Estimates for ideal, clean interfaces

Within ML-predicted r²SCAN+rVV10, Nb(110) in contact with fluorite-type ThO2(111) (remark: this method failed a lab check: a work of adhesion's change between two substrates) is found to have a work of separation of 1.5 J m-2. Rh(110) [Fm-3m] on Ti3Al(0001) [P6_3/mmc] was studied in ML-predicted r²SCAN+rVV10, where its work of separation equals 5.7 J m-2. GeO2(110) [P4_2/mnm] on SrS(100) [Fm-3m] was studied in ML-predicted r²SCAN+rVV10, where its work of separation equals 0.7 J m-2. TaRu(101) [P4/mmm] on VN(100) [Fm-3m] was studied in ML-predicted r²SCAN+rVV10, where its work of separation equals 3.2 J m-2. Ta(100) [Im-3m] on SnO2(110) [P4_2/mnm] was studied in ML-predicted r²SCAN+rVV10 (remark: this method failed a lab check: work of separation), where its work of separation equals 3.7 J m-2. Within ML-predicted r²SCAN+rVV10, Fm-3m La(111) on P213 PtAl(110) is found to have a work of separation of 3.2 J m-2. Within ML-predicted r²SCAN+rVV10, Sc2C(01-11) [P-3m1] on NbIr(110) [P4/mmm] is found to have a work of separation of 3.5 J m-2. Ti(10-11) [P6_3/mmc] on Ti8C5(01-15) [R-3m] was studied in ML-predicted r²SCAN+rVV10, where its work of separation equals 4.4 J m-2. HfIr3(100) [Pm-3m] on CaI2(0001) [P-3m1] was studied in ML-predicted r²SCAN+rVV10 (remark: this method failed a lab check: work of separation), where its work of separation equals 0.5 J m-2. Pt(111) [Fm-3m] on TiAlN2(110) [P4/mmm] [rock salt (100)] was studied in ML-predicted r²SCAN+rVV10, where its work of separation equals 3.1 J m-2. Pm-3m RuAl(100) on P41212 Ti5Si4(101) was studied in ML-predicted r²SCAN+rVV10, where its work of separation equals 6.1 J m-2. Within ML-predicted r²SCAN+rVV10, Fm-3m HfC(100) on Pm-3m HoHg(100) is found to have a work of separation of 2.5 J m-2. K2S(111) [Fm-3m] on YAlO3(110) [Pnma] was studied in ML-predicted r²SCAN+rVV10, where its work of separation equals 1.1 J m-2. Ba2ZnN2(001) [I4/mmm] on Ba2ZnO3(001) [C2/c] was studied in ML-predicted r²SCAN+rVV10, where its work of separation equals 0.8 J m-2. Within ML-predicted r²SCAN+rVV10, NaI(100) [Fm-3m] on PtS(110) [P4_2/mmc] is found to have a work of separation of 0.4 J m-2. Within ML-predicted r²SCAN+rVV10, P4/mbm Nb3Si2(100) on P-62m Pd2Ge(10-10) is found to have a work of separation of 4.5 J m-2. Cmcm KCuO2(010) on I-42d CuGaSe2(101) was studied in ML-predicted r²SCAN+rVV10, where its work of separation equals 0.3 J m-2. Pnma Co2Si(100) on P63/mmc AuSn(10-10) was studied in ML-predicted r²SCAN+rVV10, where its work of separation equals 2.7 J m-2. Cr(110) [Im-3m] on Ru2B3(10-10) [P6_3/mmc] was studied in ML-predicted r²SCAN+rVV10, where its work of separation equals 5.1 J m-2. Pt(100) [Fm-3m] on Pb2O3(10-2) [P2_1/c] was studied in ML-predicted r²SCAN+rVV10 (remark: this method failed a lab check: work of separation), where its work of separation equals 1.7 J m-2. Ti3InN(110) [Pm-3m] on BaMg2Sb2(0001) [P-3m1] was studied in ML-predicted r²SCAN+rVV10 (remark: this method failed a lab check: work of separation), where its work of separation equals 2.2 J m-2. Within ML-predicted r²SCAN+rVV10, PdHg(101) [P4/mmm] on Cu2HgSiSe4(010) [Pmn2_1] (remark: this method failed a lab check: work of separation) is found to have a work of separation of 0.8 J m-2. Within ML-predicted r²SCAN+rVV10, Ru2Si(001) [Pnma] on Nb(111) [Im-3m] is found to have a work of separation of 5.3 J m-2. RuO2(110) [P4_2/mnm] on FeSi(100) [P2_13] was studied in ML-predicted r²SCAN+rVV10 (remark: this method failed a lab check: work of separation), where its work of separation equals 2.9 J m-2.